triclinic V4SF11 (P1) was studied in ML-r2SCAN+U and HSE06, where its ωLO,max equals 694 cm-1.